A fitted model's guesses (not first-principles results).

Formula  Symmetry  Theory  Electron effective mass [electron masses]
CsNaCd3O4  Cm  ML-r²SCAN  0.26
Sc3AsSe6  P1  ML-r²SCAN+rVV10  0.7
Cr4Ge2O9Cl2  P321  ML-r²SCAN+U  4
C19H17NS  P-1  ML-r²SCAN+rVV10  6